Values estimated by a neural network (not simulated directly):

Task: estimate the ML-r²SCAN+rVV10 with HSE06 band edges result for a B substitutional on N in hexagonal Ba3SbN (space group P6_3/mmc) (remark: further charges may be stable).
Answer: (0/+) thermodynamic transition level above the valence band edge 0.57 eV

Task: estimate the ML-r²SCAN with HSE06 band edges result for a Sb substitutional on Sn in monoclinic SnPtCa2O6 (space group P2_1/c) (remark: further charges may be stable).
Answer: (0/+) thermodynamic transition level above the valence band edge 2.23 eV

Q: What does ML-r²SCAN with HSE06 band edges give for Ce on Ag's site in AgCd2AlO4 (space group I-42m) (remark: further charges may be stable)?
A: The (0/+) thermodynamic transition level above the valence band edge is 1.37 eV.

Q: What does ML-DD-RSH-CAM give for the H vacancy in monoclinic CaB12H12 (space group C2/c) (remark: further charges may be stable)?
A: The (0/+) thermodynamic transition level above the valence band edge is 3.58 eV.

Task: estimate the ML-HSE06 result for a Mn substitutional on vanadium in orthorhombic V2O5 (space group Pnma) (remark: further charges may be stable).
Answer: (0/+) thermodynamic transition level above the valence band edge 1.12 eV

Q: What does ML-r²SCAN+rVV10 with HSE06 band edges give for a C substitutional on As in triclinic As2Te6O21 (space group P-1) (remark: further charges may be stable)?
A: The (0/+) thermodynamic transition level above the valence band edge is 0.83 eV.

Q: What does ML-HSE06 give for a Si substitutional on Al in tetragonal Al4C2SeS (space group I-4) (remark: further charges may be stable)?
A: The (0/+) thermodynamic transition level above the valence band edge is 2.22 eV.

Q: What does ML-r²SCAN+rVV10 with HSE06 band edges give for Te vacancy in SrAl2Te4 (space group I422) (remark: further charges may be stable)?
A: The (0/+) thermodynamic transition level above the valence band edge is 1.03 eV.

Task: estimate the ML-r²SCAN with HSE06 band edges result for Rh on Bi's site in Bi4Ge3O12 (space group I-43d) (remark: further charges may be stable).
Answer: (0/+) thermodynamic transition level above the valence band edge 1.16 eV

Q: What does ML-HSE06 give for Cl on O's site in Sr2Bi2O7 (space group Imma) (remark: further charges may be stable)?
A: The (0/+) thermodynamic transition level above the valence band edge is 1.66 eV.

Q: What does ML-r²SCAN with HSE06 band edges give for Bi on S's site in PtS (space group P42/mmc) (remark: further charges may be stable)?
A: The (0/+) thermodynamic transition level above the valence band edge is 0.43 eV.

Q: What does ML-r²SCAN with HSE06 band edges give for interstitial H in orthorhombic Sn7Ti3O20 (space group Cmmm) (remark: further charges may be stable)?
A: The (0/+) thermodynamic transition level above the valence band edge is 3.14 eV.

Q: What does ML-r²SCAN with HSE06 band edges give for a Br antisite on the O site in orthorhombic Bi3O4Br (space group Cmcm) (remark: further charges may be stable)?
A: The (0/+) thermodynamic transition level above the valence band edge is 3.02 eV.

Task: estimate the ML-HSE06 result for an O interstitial in triclinic Al17O21As3 (space group P1) (remark: further charges may be stable).
Answer: (0/+) thermodynamic transition level above the valence band edge 0.31 eV

Task: estimate the ML-HSE06 result for a Se antisite on the Zn site in monoclinic Zn2SeO (space group Cm) (remark: further charges may be stable).
Answer: (0/+) thermodynamic transition level above the valence band edge 0.70 eV

Q: What does ML-HSE06 give for an O substitutional on P in monoclinic Ce2Li7P10 (space group C2) (remark: further charges may be stable)?
A: The (0/+) thermodynamic transition level above the valence band edge is 0.60 eV.

Q: What does ML-DD-RSH-CAM give for a Pm substitutional on Ba in rhombohedral Ba6SrZrB6O18 (space group R-3) (remark: further charges may be stable; 4f levels left out)?
A: The (0/+) thermodynamic transition level above the valence band edge is 6.34 eV.

Q: What does ML-HSE06 give for a F substitutional on O in rhombohedral Pt3Ca2O8 (space group R-3m) (remark: further charges may be stable)?
A: The (0/+) thermodynamic transition level above the valence band edge is 1.29 eV.

Q: What does ML-DD-RSH-CAM give for a Sc substitutional on Ga in cubic GaSb (space group F-43m) (remark: further charges may be stable)?
A: The (0/+) thermodynamic transition level above the valence band edge is 0.01 eV.

Task: estimate the ML-HSE06 result for a N substitutional on O in tetragonal NbBiO4 (space group I4_1/a) (remark: further charges may be stable).
Answer: (0/+) thermodynamic transition level above the valence band edge 1.11 eV

Q: What does ML-HSE06 give for interstitial S in Ca5TeS4 (space group C2/m) (remark: further charges may be stable)?
A: The (0/+) thermodynamic transition level above the valence band edge is 0.01 eV.

Task: estimate the ML-DD-RSH-CAM result for a Co substitutional on Li in orthorhombic Li6NBr3 (space group Ibca) (remark: further charges may be stable).
Answer: (0/+) thermodynamic transition level above the valence band edge 3.43 eV

Task: estimate the ML-HSE06 result for a Ga antisite on the S site in monoclinic GaAgS2 (space group P2/m) (remark: further charges may be stable).
Answer: (0/+) thermodynamic transition level above the valence band edge 1.02 eV

Q: What does ML-HSE06 give for Cl on O's site in MgCO3 (space group R-3c) (remark: further charges may be stable)?
A: The (0/+) thermodynamic transition level above the valence band edge is 4.79 eV.